Approximate values from a learned model (not calculations):

Formula, Symmetry, Method, Interband contribution to ε_2 at 1.5 eV
tetragonal Ir6MnGa, P4/mmm, ML-r2SCAN meta-GGA, 44.8
monoclinic CuNb2S6, C2/m, ML-r2SCAN+rVV10, 6.4
monoclinic Ag2Pd8Te, C2/m, ML-r2SCAN meta-GGA, 28.1
hexagonal VFrTe3, P6_3mc, ML-r2SCAN+rVV10, 7.0
hexagonal Ta2AuCa3Mg3, P-62m, ML-r2SCAN meta-GGA, 25.7
tetragonal PdNi2Ho2, P4/mbm, ML-r2SCAN meta-GGA, 27.6
Ba16Cu32Sn21Ge8Se3, R3m, ML-r2SCAN meta-GGA, 14.6
tetragonal Fe2MgY, P4/nmm, ML-r2SCAN meta-GGA, 22.8